Estimates, from a fitted model

Columns: ML-estimated energy gap [electron volts]; ML-estimated formation enthalpy [eV/atom]
CsAsSe4 1.81 -0.51
Rb3AlLa8O15 5.10 -3.36
MgCr6I2O15 2.32 -1.93
CsH3Se2Mg0.12O5.88 4.90 -1.18
Cs2HgGe3Se8 2.17 -0.64
La4Mn(SbS5)2 1.55 -1.67
P-3m1 TiS0.8O1.2 1.30 -2.51
Zn0.96Hg0.04Te 2.00 -0.57
Cs2In0.8Ce0.2AgBr6 2.34 -1.49
HoSBr 3.71 -2.30
La2.3Nd0.7LuSe6 1.33 -2.18
Li3TaGeBr2O11 4.50 -1.45
Bi4SnSe7 0.40 -0.34
La1.2Ca2.646Ba0.054IrO7.35 1.00 -2.67
MnAl2NiO6 2.07 -2.53
PdS0.06Se1.94 0.61 -0.27
Yb2V1.94As0.06O7 1.79 -3.13
Mg3P1.8Si0.2 1.78 -0.75
Zr0.973P0.027O2 5.41 -3.79
Bi0.67Ga1.33Te3 0.62 -0.36
Ag2AsP2 0.79 -0.03
AgNbO7S2 3.01 -1.63
Lu0.24Tb0.76VO4 3.55 -3.17
Al0.31Ga0.69N 4.06 -1.02
ordered CeCs0.5Na0.5Se2 2.32 -1.99
CuAgHgGeSe4 0.77 -0.26
Ca0.95Co0.05O 4.69 -3.18
Ag3As0.96Ga0.04S3 2.04 -0.17
Zn0.26S0.85Ga0.74P0.15 2.48 -0.92
Cs0.01Tl0.99PPbS4 2.28 -0.49
P3m1 DyCuO2 3.39 -2.64
RbCSeS3F3 3.16 -1.06